However they are worded, all statements below give machine-learned estimates of the named method's results, not calculations or measurements. Some random noise has been added.

For a system consisting of a single S interstitial placed at the NbCo2Ga-on-Si(001) interface (remark: an idealized interface), the ML-predicted r2SCAN bulk-to-interface transfer energy (dopant energy at the best interface site minus that in the semiconductor) is -1.8 eV.
ML-predicted r2SCAN dopant segregation energy for Zn at an interstitial site at the junction of CaGe2 (CaSi2 type) and Si(111) (remark: an idealized interface): -0.9 eV.
Entry for one Co atom in an interstitial position at the interface that Ge(001) forms with Sc5Pb3 (remark: an idealized interface): ML-predicted r2SCAN dopant segregation energy = about -2.15 eV.
Estimated dopant segregation energy (best interface site relative to the semiconductor interior, negative if the interface is preferred) for interstitial B at the interface of SiGe3(001) with an overlayer of amorphous SiO2 (remark: an idealized interface; a learned potential made the glass) (ML-predicted r2SCAN): about -4.13 eV.
Using ML-predicted r2SCAN, we find that the bulk-to-interface transfer energy (dopant energy at the best interface site minus that in the semiconductor) for interstitial Ni at the interface that Ge(110) forms with Zr5Ge3 (remark: an idealized interface) is -2.2 eV.
Turning to the Ti2Cu3/Si(110) heterointerface hosting the Ti interstitial (remark: an idealized interface), the ML-predicted r2SCAN bulk-to-interface transfer energy (dopant energy at the best interface site minus that in the semiconductor) amounts to about -1.6 eV.
Checked the ML-predicted r2SCAN dopant segregation energy (positive if the dopant prefers the semiconductor interior to every interface site) for the Cr_i defect at the interface between ZrIr2 (relaxed from COD 1522490) and Si(001) (remark: an idealized interface) and got -1.4 eV.
Next is a single Sc interstitial at the Si(111) face beneath a layer of Ir (remark: an idealized interface), where ML-predicted r2SCAN puts the solute segregation energy (energy with the dopant at its preferred interface site less that with it in the semiconductor) at -3.0 eV.
Note on the Be_Si substitutional defect at the interface of Cd on Si(001) (remark: an idealized interface): interfacial segregation energy (energy at the preferred interface site, taking the semiconductor interior as zero) with ML-predicted r2SCAN is -1.1 eV.
Within the ML-predicted r2SCAN approximation, the segregation energy (minimum dopant energy over interface sites minus its energy within the semiconductor) for the Sn-on-Si substitution at the interface that Si(110) forms with ScRh3 (relaxed from COD 2310176) (remark: an idealized interface) takes the value -0.6 eV.
[ML-predicted r2SCAN] The interface segregation energy (referenced to the dopant inside the semiconductor, negative if the best interface site attracts it) for the Pt interstitial sitting between the TiAl film and the SiGe(110) surface (remark: an idealized interface) is about -2.5 eV.
Here the solute segregation energy (energy with the dopant at its preferred interface site less that with it in the semiconductor) for the P-on-Si substitution at the interface of HfIr3 on Si(111) (remark: an idealized interface) is given by ML-predicted r2SCAN as -0.9 eV.
The short answer is that the ML-predicted r2SCAN segregation energy per atom (most stable interface position minus a position inside the semiconductor) for a single Se atom replacing Si located at the Si(110)/Pt3In boundary (remark: an idealized interface) is -1.9 eV.
Density functional theory with ML-predicted r2SCAN puts the best-site segregation energy for one Be atom in place of a host Ge atom at the TaC/Ge(110) interface (remark: an idealized interface) at -0.6 eV.
System: the F_i defect at the interface that SiGe(001) forms with ZrGe (remark: an idealized interface); functional: ML-predicted r2SCAN; segregation energy (best interface site versus semiconductor bulk, negative values favour pile-up): -1.04 eV.
Density functional theory with ML-predicted r2SCAN puts the segregation energy per atom (most stable interface position minus a position inside the semiconductor) for Sb on the Si sublattice at the junction of amorphous Ca0.8Ge0.2O1.2 and SiGe(001) (remark: an idealized interface; a learned potential made the glass) at 0.0 eV.
Method: ML-predicted r2SCAN; property: segregation energy per dopant atom; structure: the Ag interstitial where CuS2 meets Si(110) (remark: an idealized interface); value: -2.1 eV.
Property: bulk-to-interface transfer energy (dopant energy at the best interface site minus that in the semiconductor); system: an extra O atom between lattice sites where Er meets SiGe(001) (remark: an idealized interface); ML-predicted r2SCAN value: -2.9 eV.
